These calculated values have been blurred a little, so none is exact.

Going by approximate r2SCAN meta-GGA, the Ea for diffusion for diffusion of the Cr_Ti-V_Ti complex in hcp Ti should be about 3.1 eV.
What does approximate r2SCAN meta-GGA give for the migration barrier for 3D percolation of diffusion of the Cr_Ni-V_Ni complex in fcc Ni? about 1.24 eV.
In the approximate PBE0 description of the V_O-Sc_Hf associate in monoclinic HfO2 (No. 14), the ε(2+/1+) − Ev is about 1.05 eV.
The approximate r2SCAN meta-GGA data give the migration barrier for 3D percolation for interstitial S diffusion in rock salt MgO (charge state 0) as about 1.09 eV.
The approximate r2SCAN meta-GGA prediction for the Em in the (0 1 0) plane (upper bound) of interstitial Sb diffusion in ordered ferroelectric HfO4Zr (charge state -1) (remark: In r2SCAN a form with the displaced host atom further from the guest, or the host further rearranged, lies up to 0.4 eV below the lowest compact form) is about 1.22 eV.
Turning to orthorhombic ScAlN2 (110) [wurtzite (10-10)] with a monoclinic As2Se3 (010) overlayer, the approximate r2SCAN+rVV10 with HSE06 band edges conduction band offset ΔEc (positive if lower in the substrate) amounts to -1.69 eV.
Method: approximate r2SCAN meta-GGA; property: most negative segregation energy; structure: the Au host with Ba solute at T = 550 K; value: about -1.82 eV.
Evaluating the energy of the interstitial configuration in the interior of the InP layer, measured from the primary interface site for the copper interstitial at the interface between In0.5Al0.5As and the InP(001) substrate (1.43 × 10¹⁴ atoms per square centimeter) with approximate r2SCAN meta-GGA gives 0.02 eV.
Note on F-43m YNiBi(110) on Fm-3m ThO2(110): valence band offset ΔEv (positive if lower in the substrate) with approximate r2SCAN+rVV10 with HSE06 band edges is about 3.68 eV.
Next is N_Ge or N_Si at the Si0.5Ge0.5/Si(111) interface (1.95 × 10¹⁴ atoms per square centimeter) (remark: another sort of site lies lower; the alloy is an ordered stand-in), where approximate HSE06 hybrid DFT puts the relative solute energy in bulk Si0.5Ge0.5 (solute in bulk Si taken as zero) at about 0.12 eV.
